None of the values below was calculated or measured; each is a machine-learned estimate of what the named method would yield. Some random noise has been added.

For reference, the estimated r2SCAN+rVV10 work of adhesion (energy per area to part the interface into relaxed surfaces, leaving the impurity where the energy is lower) for Li(110) on anti-CdI2-type Ta2C(0001) with H at 4.6 atoms per nm² trapped beneath the film (remark: this method has passed no lab check, and failed one on pairs that react) is 2.2 J/m2.
The relaxed work of adhesion for the Ni(111)-on-rock salt-type TaN(001) interface carrying 12.5 F atoms per square nanometre (remark: not checked against measurements), according to estimated r2SCAN, is about 0.7 J/m2.
The entry for a film of Nb(110) on anti-CdI2-type Ta2C(0001) with B at 8.4 atoms per nm² at the interface (remark: this method has passed no lab check, and failed one on pairs that react) records the estimated r2SCAN+rVV10 relaxed work of adhesion as 6.34 J/m².
Evaluating the work of separation after relaxation for TiN(001) on ZnTiO3(10-14) (ilmenite structure) with F at 4.4 atoms per nm² trapped beneath the film (remark: not checked against measurements) with estimated r2SCAN gives 0.74 J/m2.
For the La(111)/Al-ended Ti3AlC2(0001) (312 MAX structure) boundary decorated with 4.7e14 B atoms per square centimetre (remark: this method has passed no lab check, and failed one on pairs that react), the estimated r2SCAN+rVV10 interfacial work of separation (both surfaces relaxed, impurity retained by the one that binds it more strongly) is 2.25 J/m2.
The short answer is that the estimated r2SCAN+rVV10 work of separation after relaxation for NiAl(110) on VSi-ended V3Si(001) (A15 structure) with 3.8 N atoms per square nanometre between them (remark: this method has passed no lab check, and failed one on pairs that react) is 3.34 J/m2.
Question: For the interface between Pd(001) and rock salt-type NbN(001) containing 2.1 atoms/nm² of N (remark: not checked against measurements), what is the interfacial work of separation in estimated r2SCAN? Answer: 2.1 J/m2.
At the estimated r2SCAN+rVV10 level, the work of separation after relaxation for the Co(0001)/fluorite-type CaF2(111) junction incorporating Si at an areal density of 3.9 nm^-2 (remark: this method failed a lab check: a work of adhesion's change between two substrates) is 0.56 J/m2.
The estimated r2SCAN result for the interfacial work of separation of W(110) in contact with rock salt-type ZrN(001) across an interface containing 2.4e14 H atoms per square centimetre (remark: not checked against measurements) is about 2.03 J/m².
Applied to the Cu(111)-on-Ta-ended TaN(0001) (tungsten carbide structure) interface carrying F at a dose of 5.8e14 cm^-2 (remark: not checked against measurements), estimated r2SCAN gives the film-substrate work of separation (including relaxation, with the impurity remaining on the surface where it is more stable) as 1.44 J/m2.
